# Estimates from a network trained on simulations for materials that may not exist (not first-principles results)

Calculations on Ca3Nb14Si8Zr7 (space group Pmmm) with ML-r2SCAN meta-GGA yield a Drude plasma energy ħΩ_p of 2.68 eV.
Calculations on Ba2Mo2N5 (space group C2/m) with ML-r2SCAN meta-GGA yield a Drude plasma energy ħΩ_p of 1.67 eV.
Calculations on IrP2Pd8Pt16 (space group P4_332) with ML-r2SCAN meta-GGA yield a Drude plasma energy ħΩ_p of 3.07 eV.
Calculations on Ca3Mg7Cu4 (space group C2/m) with ML-r2SCAN meta-GGA yield a Drude plasma energy ħΩ_p of 4.75 eV.
With ML-r2SCAN meta-GGA, we obtain for Al18Nb2Y3 (space group Fd-3m) a Drude plasma energy ħΩ_p of 2.37 eV.
With ML-r2SCAN meta-GGA, we obtain for AuCaInY (space group P4mm) a Drude plasma energy ħΩ_p of 4.57 eV.
Calculations on ScZr3 (space group P63/mmc) with ML-r2SCAN meta-GGA yield a Drude plasma energy ħΩ_p of 3.14 eV.
Calculations on GaIr2Mo2S8 (space group Imm2) with ML-r2SCAN meta-GGA yield a Drude plasma energy ħΩ_p of 1.04 eV.
With ML-r2SCAN meta-GGA, we obtain for Rh3Si4 (space group Pnma) a Drude plasma energy ħΩ_p of 3.15 eV.
With ML-r2SCAN meta-GGA, we obtain for Al3PtTi12 (space group P4/mmm) a Drude plasma energy ħΩ_p of 2.11 eV.
Calculations on BaGe2Ir2 (space group Fddd) with ML-r2SCAN meta-GGA yield a Drude plasma energy ħΩ_p of 2.46 eV.
With ML-r2SCAN meta-GGA, we obtain for ordered W0.5Mo0.5Ni (space group Pm) a Drude plasma energy ħΩ_p of 4.91 eV.
With ML-r2SCAN meta-GGA, we obtain for BRhTa (space group Cmcm) a Drude plasma energy ħΩ_p of 4.86 eV.
Calculations on PtZn2Zr (space group F-43m) with ML-r2SCAN meta-GGA yield a Drude plasma energy ħΩ_p of 3.00 eV.
With ML-r2SCAN meta-GGA, we obtain for La21Mn8C12Sb7 (space group Fm-3m) a Drude plasma energy ħΩ_p of 1.10 eV.
Calculations on Ca2Ni4ZnGe3 (space group P-4m2) with ML-r2SCAN meta-GGA yield a Drude plasma energy ħΩ_p of 4.51 eV.